amorphous HfGeON (30.3 at.% Hf, 7.1 at.% Ge, 38.2 at.% O and 24.4 at.% N) was studied in ML-r2SCAN+rVV10 (remark: a learned potential made the glass), where its density equals 9.04 g/cm³.

amorphous Bi–Si–Se–S (30 at.% Bi, 26 at.% Si, 19 at.% Se and 25 at.% S) was studied in ML-r2SCAN+rVV10 (remark: a learned potential made the glass), where its density equals 4.39 g/cm³.

Within ML-r2SCAN+rVV10, amorphous Hf–Te–Se (14 at.% Hf, 50 at.% Te and 36 at.% Se) (remark: a learned potential made the glass) is found to have a density of 5.89 g/cm³.

amorphous W–Cu–N (82 at.% W, 5 at.% Cu and 13 at.% N) was studied in ML-r2SCAN (remark: a learned potential made the glass), where its density equals 16.65 g/cm³.

Within ML-r2SCAN, amorphous Ca–Ba–Ti (57 at.% Ca, 33 at.% Ba and 10 at.% Ti) (remark: a learned potential made the glass) is found to have a density of 2.91 g/cm³.

Within ML-r2SCAN+rVV10, amorphous indium zinc silicon oxide (Zn/(In+Zn+Si) = 0.35, Si/(In+Zn+Si) = 0.17) (remark: a learned potential made the glass) is found to have a density of 5.72 g/cm³.

Within ML-r2SCAN+rVV10, amorphous In–Ge–Te (8 at.% In, 4 at.% Ge and 88 at.% Te) (remark: a learned potential made the glass) is found to have a density of 5.73 g/cm³.

amorphous Al59Ta41 oxide was studied in ML-r2SCAN+rVV10 (remark: a learned potential made the glass), where its density equals 5.63 g/cm³.